Estimated by a model fitted to DFT

Formula, Method, Work of separation W_sep [J/m2]
Fm-3m Au(111) on Pm-3m ScAl3(100), ML-estimated r²SCAN+rVV10, 2.96